Surrogate-model predictions

Ti2AlC(0001) [P63/mmc] on a VRh3(111) [Pm-3m] substrate was studied in ML-r2SCAN+rVV10, where its work of separation equals 5.3 J/m².